Estimated by a model fitted to DFT

Task: estimate the surrogate r2SCAN result for Cu on interstitial sites in charge state 0 in HfO2 (Pca21) (polar orthorhombic).
Answer: hopping barrier for long-range diffusion 1.24 eV

Task: estimate the surrogate HSE06 result for Al in place of one C atom next to a Se_Si substitution in 4H-SiC.
Answer: binding energy of the +1 complex 2.28 eV

Q: What does estimated HSE06 give for B on Al's site next to Y on Al's site in θ-Al2O3 (remark: shallow levels aren't counted)?
A: The transition level above valence band (0/-2) is 6.56 eV.